Learned estimates of DFT results for real and hypothetical materials (not calculations).

With ML-r2SCAN+rVV10, averaged at 300 K, we obtain for C24H28Nd2O26 [P-1] an avg. m$_h$* of 9.8 m₀.

Calculations on Sb4As4Se3S9 [P1] with ML-DFT-r2SCAN yield a hole mass of 1.57 m₀.

With ML-DFT-r2SCAN, we obtain for Mg3Al2Se6 [P3] a hole mass of 2.15 m₀.

With ML-r2SCAN+rVV10, we obtain for C19H17NaO19Ga3 [P1] a hole mass of 19.5 m₀.

With ML-DFT-HSE06, we obtain for Sr$_2$SmIrO$_6$ [P2$_1$/c, No. 14] a hole mass of 3.7 m₀.

With ML-r2SCAN+rVV10, we obtain for ScN$_3$Te$_3$Se$_3$ [Cm, No. 8] a hole mass of 0.49 m₀.

With ML-DFT-r2SCAN, we obtain for Bi$_2$Te$_3$ [P-3m1, No. 164] a hole mass of 0.38 m₀.

With ML-r2SCAN+rVV10, we obtain for SrBi$_2$S$_4$ [R-3m, No. 166] a hole mass of 1.00 m₀.

Calculations on CrPtPuO$_6$ [P-31c, No. 163] with ML-r2SCAN+U yield a hole mass of 3.6 m₀.

With ML-r2SCAN+U, we obtain for Li$_5$InGe$_2$O$_8$ [C2, No. 5] a hole mass of 4.2 m₀.

With ML-r2SCAN+U, we obtain for BaU$_3$CrAs$_2$O$_{16}$ [P-1, No. 2] a hole mass of 16.0 m₀.

Calculations on Au4F3Cl [Cmm2] with ML-r2SCAN+rVV10 yield a hole mass of 0.83 m₀.

Calculations on GaCoTeO6 [P42nm] with ML-r2SCAN+rVV10, without spin-orbit coupling, averaged at 300 K, over all directions yield an avg. m$_h$* of 4.2 m₀.

Calculations on Li$_6$Mn$_2$O$_7$ [P-1, No. 2] with ML-r2SCAN+U yield a hole mass of 6.5 m₀.

Calculations on Mg$_3$SF$_5$ [Amm2, No. 38] with ML-r2SCAN+U yield a hole mass of 3.6 m₀.

Calculations on YFeSb$_2$O$_6$ [P-31c, No. 163] with ML-r2SCAN+U yield a hole mass of 2.17 m₀.

Calculations on CaTb2Dy6Te3Se10 [Pnma] with ML-r2SCAN+rVV10 yield a hole mass of 0.61 m₀.

Calculations on KGaF4·2H2O [C2/c] with ML-DFT-r2SCAN yield a hole mass of 15.9 m₀.

Calculations on Bi$_3$SBr$_7$ [P3m1, No. 156] with ML-r2SCAN+rVV10 yield a hole mass of 3.3 m₀.

Calculations on PbAgClF$_2$ [P2$_1$/m, No. 11] with ML-DFT-r2SCAN yield a hole mass of 3.7 m₀.

Calculations on Ra$_2$SnHgAu$_4$S$_8$ [P4$_2$/m, No. 84] with ML-DFT-r2SCAN yield a hole mass of 1.07 m₀.

Calculations on Cs$_2$SnGeO$_4$ [Pmmn, No. 59] with ML-DFT-r2SCAN yield a hole mass of 2.15 m₀.

With ML-r2SCAN+rVV10, we obtain for Y(NH$_3$)Br$_3$ [P-1, No. 2] a hole mass of 2.53 m₀.

Calculations on SmAlSF4 [P21/m] with ML-r2SCAN+rVV10 yield a hole mass of 1.09 m₀.